Output of a DFT surrogate (not first-principles results):

When CoNaSe in Pbca is calculated with ML-r²SCAN, the high-frequency dielectric constant ε∞ is 10.